NbRe3IrN3 (space group P-62m) | ML-r2SCAN meta-GGA | bulk resistivity at room temperature 21.2 micro-ohm cm
Ru₂MnTi (space group P4/mmm) | ML-r2SCAN meta-GGA | bulk resistivity at room temperature 15.0 micro-ohm cm
Cu₅Ga₁₂Zn₈Y₃La₂ (space group P4/mmm) | ML-r2SCAN meta-GGA | bulk resistivity at room temperature 21.4 micro-ohm cm
SnAuDy (space group C2/m) | ML-PBEsol + SOC | bulk resistivity at room temperature 48 micro-ohm cm
HfSc2W9 (space group P4/mmm) | ML-r2SCAN meta-GGA | bulk resistivity at room temperature 21.3 micro-ohm cm
Co₃Sc₆Pr₂LaBa₃ (space group R3m) | ML-r2SCAN meta-GGA | bulk resistivity at room temperature 130 micro-ohm cm
Tb₅Sb₄S (space group I4/m) | ML-r2SCAN meta-GGA | bulk resistivity at room temperature 24.6 micro-ohm cm
InNi₄La (space group Cmmm) | ML-r2SCAN meta-GGA | bulk resistivity at room temperature 21.6 micro-ohm cm
Ba6Na6Eu6Pt (space group P-3m1) | ML-r2SCAN meta-GGA | bulk resistivity at room temperature 66 micro-ohm cm
Rh₅Re₃Fe₁₀Cr₆Mg₃ (space group R3) | ML-PBEsol + SOC | bulk resistivity at room temperature 100 micro-ohm cm
NbCoCuSiIrW₃ (space group R3m) | ML-r2SCAN meta-GGA | bulk resistivity at room temperature 47 micro-ohm cm
VTi₃Se₄ (space group P6₃/mmc) | ML-r2SCAN meta-GGA | bulk resistivity at room temperature 110 micro-ohm cm
CoGa₂In₆Pt₉ (space group P6/mmm) | ML-r2SCAN meta-GGA | bulk resistivity at room temperature 14.1 micro-ohm cm
IrInRa₂O₆ (space group Fm3̄m) | ML-DFT (PBEsol) | bulk resistivity at room temperature 97 micro-ohm cm
Y3AgSb3 (space group Imm2) | ML-r2SCAN meta-GGA | bulk resistivity at room temperature 48 micro-ohm cm
In₂Al₇Mg₃Ca (space group P3̄1m) | ML-DFT (PBEsol) | bulk resistivity at room temperature 12.1 micro-ohm cm
Sr₂Ni₃S₂ (space group R3̄m) | ML-PBEsol + SOC | bulk resistivity at room temperature 45.9 micro-ohm cm
Sn₂PtIr (space group Pmma) | ML-r2SCAN meta-GGA | bulk resistivity at room temperature 12.3 micro-ohm cm
Y₆GeC₂Se₃ (space group C2/m) | ML-r2SCAN meta-GGA | bulk resistivity at room temperature 56 micro-ohm cm
PtPdFe₂ (space group I4/mmm) | ML-r2SCAN meta-GGA | bulk resistivity at room temperature 4.9 micro-ohm cm
Zn₂BaAg (space group Fm3̄m) | ML-PBEsol + SOC | bulk resistivity at room temperature 42.1 micro-ohm cm
Ba3NiN3 (space group P63/m) | ML-DFT (PBEsol) | bulk resistivity at room temperature 160 micro-ohm cm
Ni8Si2P (space group C2/m) | ML-r2SCAN meta-GGA | bulk resistivity at room temperature 17.6 micro-ohm cm
GaSc₄C₂S (space group P6̄m2) | ML-r2SCAN meta-GGA | bulk resistivity at room temperature 33.6 micro-ohm cm